{"compound": "monoclinic Ni2Y2Ge", "space_group": "C2/c", "method": "ML-r2SCAN", "C_abs/V of a small sphere in water (400–700 nm) [μm²/μm³]": 18}
{"compound": "cubic InPdZnLa", "space_group": "P-43m", "method": "ML-r2SCAN", "C_abs/V of a small sphere in water (400–700 nm) [μm²/μm³]": 24}
{"compound": "tetragonal MoNi2Zn10U", "space_group": "P4/mmm", "method": "ML-r2SCAN", "C_abs/V of a small sphere in water (400–700 nm) [μm²/μm³]": 14}
{"compound": "tetragonal Mg2YLa3", "space_group": "P4/mmm", "method": "ML-r2SCAN", "C_abs/V of a small sphere in water (400–700 nm) [μm²/μm³]": 20}